* Li6NBr3 [Ibca, No. 73]: ML-r2SCAN meta-GGA incompressibility 27 GPa
* zirconium platinum silicide (ZrPt3Si) [P4/nmm, No. 129]: ML-r2SCAN meta-GGA estimated VBM–CBM gap 0.0 eV
* Y3BiSb4Te3Se12 [P-1], (11-1) surface, from the bulk band edges: ML-HSE06 hybrid DFT ionization potential 5.6 eV
* UNb14Mo intermetallic [Cmmm, No. 65]: ML-r2SCAN meta-GGA Drude plasma frequency 5.6 eV
* Al0.25Ga0.75As/Al0.875Ga0.125As on AlAs0.75P0.25(001): ML-HSE06 with spin–orbit coupling (remark: this method failed a lab check) conduction band offset E_c(Al0.875Ga0.125As) − E_c(Al0.25Ga0.75As) -0.1 eV
* 1T-PdTe2(0001) on top of bcc Ra(100): ML-r2SCAN+rVV10 (remark: this method failed a lab check) interfacial work of separation 1.5 J/m²
* orthorhombic BaGeO3(001)/orthorhombic SrZrO3(010) interface: ML-r2SCAN+rVV10 with HSE06 band edges valence band offset E_v(BaGeO3) − E_v(SrZrO3) -0.8 eV
* tetragonal AgAlSe2(101)/rock-salt NiO(100) interface: ML-r2SCAN+rVV10 with HSE06 band edges valence band offset E_v(AgAlSe2) − E_v(NiO) 0.8 eV
* a-SiO2/a-HfO2 (oxide layer: 75% W + 25% In): ML-r2SCAN meta-GGA (remark: a learned potential made the glass; this method failed a lab check; the HfO2 is largely crystalline) change in threshold voltage -0.21 V
* Sc6GaP4 [C2/m]: ML-r2SCAN, quasi-harmonic to first order average linear CTE at room temperature (r2SCAN) 10 10⁻⁶/K
* NiCoF5 [C2/c], F vacancy: ML-r2SCAN with HSE06 band edges (remark: further charges may be stable) ε(0/+) − E_v 2.3 eV
* Rb2Y2NpTe6 [P-1]: ML-r2SCAN+rVV10 effective mass of holes 1.6 m₀